glassy SiO2-Ta2O5 (molar ratio 90.1:9.9); ML-HSE (remark: a learned potential made the glass); estimated band gap Eg including band-tail states: 5.56 eV
glassy SiO2-SrO-Al2O3 (molar ratio 79.6:15.7:4.7); ML-HSE (remark: a learned potential made the glass); estimated band gap Eg including band-tail states: 5.56 eV
glassy Y2O3-SiO2-La2O3 (molar ratio 32.8:47.3:19.8); ML-r²SCAN (remark: a learned potential made the glass); estimated band gap Eg including band-tail states: 4.39 eV
glassy La2O3-Al2O3-TiO2-SiO2 (molar ratio 40.5:31.9:17.2:10.3); ML-HSE (remark: a learned potential made the glass); estimated band gap Eg including band-tail states: 5.02 eV